ML estimates for real and hypothetical materials (not first-principles results)

Ni$_{3}$Ta in contact with a-SiO$_{2}$ by ML-r²SCAN (remark: a learned potential made the glass; this method failed a lab check) -> effective workfunction Φ$_{eff}$ 4.27 eV
crystalline Ir$_{3}$Ru in contact with a-HfO$_{2}$, interfacial oxygen 4.5 nm⁻² by ML-r²SCAN (remark: a learned potential made the glass; this method failed a lab check) -> effective workfunction Φ$_{eff}$ 5.56 eV
GaSn in contact with a-HfSiO$_{4}$ by ML-r²SCAN (remark: a learned potential made the glass; this method failed a lab check) -> effective workfunction Φ$_{eff}$ 4.41 eV
Pt3Mg on amorphous HfO2 by ML-r²SCAN (remark: a learned potential made the glass; this method failed a lab check) -> effective workfunction Φ$_{eff}$ 4.50 eV
crystalline Co$_{3}$Os in contact with a-Al$_{2}$O$_{3}$ by ML-r²SCAN (remark: a learned potential made the glass; this method failed a lab check) -> effective workfunction Φ$_{eff}$ 4.85 eV
Ni$_{3}$La in contact with a-ZrO$_{2}$, interfacial oxygen 4.5 nm⁻² by ML-r²SCAN (remark: a learned potential made the glass; this method failed a lab check) -> effective workfunction Φ$_{eff}$ 3.75 eV
crystalline W$_{3}$TiN$_{4}$ in contact with a-HfO$_{2}$ by ML-r²SCAN (remark: a learned potential made the glass; this method failed a lab check) -> effective workfunction Φ$_{eff}$ 4.21 eV
V$_{3}$Nb in contact with a-SiO$_{2}$ by ML-r²SCAN (remark: a learned potential made the glass; this method failed a lab check) -> effective workfunction Φ$_{eff}$ 3.93 eV
NbW in contact with a-SiO$_{2}$ by ML-r²SCAN (remark: a learned potential made the glass; this method failed a lab check) -> effective workfunction Φ$_{eff}$ 3.96 eV
crystalline Pt$_{3}$Pb in contact with a-ZrO$_{2}$ by ML-r²SCAN (remark: a learned potential made the glass; this method failed a lab check) -> effective workfunction Φ$_{eff}$ 4.84 eV
crystalline Ca$_{3}$YN$_{4}$ in contact with a-HfSiO$_{4}$ by ML-r²SCAN (remark: a learned potential made the glass; this method failed a lab check) -> effective workfunction Φ$_{eff}$ 3.81 eV
crystalline Mo$_{3}$NbC$_{4}$ in contact with a-Al$_{2}$O$_{3}$ by ML-r²SCAN (remark: a learned potential made the glass; this method failed a lab check) -> effective workfunction Φ$_{eff}$ 4.18 eV
Ba$_{3}$Al in contact with a-HfSiO$_{4}$, interfacial oxygen 7 nm⁻² by ML-r²SCAN (remark: a learned potential made the glass; this method failed a lab check) -> effective workfunction Φ$_{eff}$ 3.59 eV
largely disordered HfPt in contact with a-ZrO$_{2}$ by ML-r²SCAN (remark: a learned potential made the glass; this method failed a lab check) -> effective workfunction Φ$_{eff}$ 3.66 eV
TiSi in contact with a-HfSiO$_{4}$ by ML-r²SCAN (remark: a learned potential made the glass; this method failed a lab check) -> effective workfunction Φ$_{eff}$ 4.05 eV
SrRe in contact with a-Al$_{2}$O$_{3}$ by ML-r²SCAN (remark: a learned potential made the glass; this method failed a lab check) -> effective workfunction Φ$_{eff}$ 3.25 eV